# Output of a DFT surrogate for possibly hypothetical materials (not calculations)

ML-r2SCAN meta-GGA run on film of Hf5Sn3 on GaAs(001) finished: interface energy per unit area = 0.00 J/m2
ML-r2SCAN meta-GGA run on film of ScRh3 on AlGaN2(0001) finished: interface energy per unit area = 0.88 J/m2
ML-r2SCAN meta-GGA run on film of Re2P on In2AsP(001) finished: interface energy per unit area = 1.33 J/m2
ML-r2SCAN meta-GGA run on film of IrO2 on InAs(001) finished: interface energy per unit area = -1.09 J/m2
ML-r2SCAN meta-GGA run on film of YGe on diamond(111) finished: interface energy per unit area = 2.97 J/m2
ML-r2SCAN meta-GGA run on film of Ti2Ga on SiGe(110) finished: interface energy per unit area = 0.38 J/m2
ML-r2SCAN meta-GGA run on film of CoSn2 on GaN(10-10) finished: interface energy per unit area = 1.40 J/m2
ML-r2SCAN meta-GGA run on HfMo2 on Ge(001) finished: interface energy per unit area = 0.44 J/m2
ML-r2SCAN meta-GGA run on LaPd5 on GaAs(110) finished: interface energy per unit area = -0.06 J/m2
ML-r2SCAN meta-GGA run on film of ScH2 on ZnTe(001) finished: interface energy per unit area = 0.08 J/m2
ML-r2SCAN meta-GGA run on film of Pt on ZnO(0001) finished: interface energy per unit area = 1.40 J/m2
ML-r2SCAN meta-GGA run on film of RhAs on Si(001) finished: interface energy per unit area = 0.22 J/m2
ML-r2SCAN meta-GGA run on film of Zr2Ga on InAs(110) finished: interface energy per unit area = -0.29 J/m2
ML-r2SCAN meta-GGA run on film of PdCoO2 on InAs(001) finished: interface energy per unit area = -1.60 J/m2
ML-r2SCAN meta-GGA run on HfMo2 on N-terminated diamond(110) finished: interface energy per unit area = 4.40 J/m2
ML-r2SCAN meta-GGA run on film of ZrNi2Ga on Ge(001) finished: interface energy per unit area = 0.37 J/m2
ML-r2SCAN meta-GGA run on TaSi2 on β-Ga2O3(100) finished: interface energy per unit area = 1.13 J/m2
ML-r2SCAN meta-GGA run on film of HfRu on CdTe(001) finished: interface energy per unit area = 0.95 J/m2
ML-r2SCAN meta-GGA run on film of Zr2Cu on AlGaN2(0001) finished: interface energy per unit area = -0.76 J/m2
ML-r2SCAN meta-GGA run on film of TaSi2 on CdTe(110) finished: interface energy per unit area = 1.67 J/m2
ML-r2SCAN meta-GGA run on film of AuZn on 3C-SiC(001) finished: interface energy per unit area = 1.30 J/m2
ML-r2SCAN meta-GGA run on ScNiGa2 on CdSe(000-1) finished: interface energy per unit area = -0.38 J/m2
ML-r2SCAN meta-GGA run on film of Ti2N on 4H-SiC(000-1) finished: interface energy per unit area = 1.86 J/m2
ML-r2SCAN meta-GGA run on film of Pd3Sn on InGaP2(001) finished: interface energy per unit area = 0.45 J/m2
ML-r2SCAN meta-GGA run on film of Sc on GaP(001) finished: interface energy per unit area = -3.15 J/m2
ML-r2SCAN meta-GGA run on film of Mo2B on InP(110) finished: interface energy per unit area = 1.38 J/m2
ML-r2SCAN meta-GGA run on IrSi on Ge(001) finished: interface energy per unit area = 1.21 J/m2
ML-r2SCAN meta-GGA run on RhIn on Si(001), with segregated O finished: interface energy per unit area = -0.71 J/m2
ML-r2SCAN meta-GGA run on film of ZrRu on AlGaSb2(110) finished: interface energy per unit area = 0.57 J/m2
ML-r2SCAN meta-GGA run on film of Ta on GaP(001) finished: interface energy per unit area = -0.14 J/m2
ML-r2SCAN meta-GGA run on film of ZrNi on c-BN(110) finished: interface energy per unit area = 2.93 J/m2
ML-r2SCAN meta-GGA run on film of Zn on N-terminated diamond(111) finished: interface energy per unit area = 3.95 J/m2